These calculated values have been blurred a little, so none is exact

compound; case; functional; remark; ε(0/-2) above the valence band maximum [eV]
monoclinic HfO2; first-neighbour pair formed by Si at a site normally held by Hf and the Ba_Hf substitutional defect; approximate HSE06; the host may rearrange around Ba_Hf–Si_Hf(0); 2.19